Values estimated by a neural network for known or invented materials (not simulated directly):

Calculations on RuBi3LiO6 (space group R-3c) with ML-r²SCAN yield a vibrational free energy F_vib at T = 200 K of 34.2 meV per atom.
With ML-r²SCAN, we obtain for Ga3PdBa (space group I4mm) a vibrational free energy F_vib at T = 200 K of -11.6 meV per atom.
With ML-r²SCAN, we obtain for AuRb3Ge4 (space group Pmmn) a vibrational free energy F_vib at T = 200 K of -25.5 meV per atom.
Calculations on MnBa3O4 (space group C2/m) with ML-r2SCAN+U yield a vibrational free energy F_vib at T = 200 K of 14.8 meV per atom.
With ML-r²SCAN, we obtain for Mo2AlAgO8 (space group P321) a vibrational free energy F_vib at T = 200 K of 57.7 meV per atom.
Calculations on MoO8 (space group P2/m) with ML-r2SCAN+rVV10 yield a vibrational free energy F_vib at T = 200 K of 61.3 meV per atom.
With ML-r²SCAN, we obtain for Ni3Cu2Al21La4 (space group P6_322) a vibrational free energy F_vib at T = 200 K of 23.9 meV per atom.
Calculations on In4NiMg3 (space group Pmmn) with ML-r²SCAN yield a vibrational free energy F_vib at T = 200 K of -4.9 meV per atom.
Calculations on VSc3SrF16 (space group P1) with ML-r²SCAN yield a vibrational free energy F_vib at T = 200 K of 39.4 meV per atom.
With ML-r²SCAN, we obtain for AlK3Si2O7 (space group C2/c) a vibrational free energy F_vib at T = 200 K of 65.4 meV per atom.
With ML-r²SCAN, we obtain for Ga6B5O15F3 (space group P6_3/m) a vibrational free energy F_vib at T = 200 K of 91.4 meV per atom.
Calculations on ordered MgTe0.25S0.75 (space group R3m) with ML-r²SCAN yield a vibrational free energy F_vib at T = 200 K of 22.8 meV per atom.
With ML-r2SCAN+rVV10, we obtain for lithium hexahydroxostannate (space group P-3) a vibrational free energy F_vib at T = 200 K of 162.2 meV per atom.
Calculations on ordered Ba0.25Ca0.75F2 (space group Pm-3m) with ML-r²SCAN yield a vibrational free energy F_vib at T = 200 K of 27.8 meV per atom.
Calculations on AgCo5S8 (space group F-43m) with ML-r²SCAN yield a vibrational free energy F_vib at T = 200 K of 34.9 meV per atom.
Calculations on Hf3Ca2Na4O10 (space group C2/c) with ML-r²SCAN yield a vibrational free energy F_vib at T = 200 K of 45.6 meV per atom.